Values estimated by a neural network.

Rb₇AlTe₁₆Rh₇Au [C2] (calculated at 300 K) was studied in ML-r²SCAN, where its 90% thermal conductivity accumulation frequency equals 84 cm⁻¹.
Within ML-r²SCAN, Te₅Cu₆Al [Immm] is found to have a transport spin polarization of 4 %.
Ca2CoCuSn4 [Amm2] was studied in ML-r²SCAN, where its shear-wave speed c_s equals 2.24 km/s.
Within ML-r²SCAN + spin-orbit coupling, RbInP2O7 [P21/c] is found to have a valence-band spin splitting of 0.00 meV.
Within ML-r²SCAN, Pa₃CoGa [C2/m] is found to have a net magnetization of 0.000 μB per atom.
VCrCo2 [Fm-3m] was studied in ML-r²SCAN, where its optical reflectivity R at 550 nm equals 60.0 %.
Au5AgAl6 [P321] was studied in ML-r²SCAN, where its largest intraband plasma frequency equals 5.78 eV.
Cr3Mo2H10O10 [Cc] was studied in ML-r²SCAN, where its ρ equals 3.60 g cm⁻³.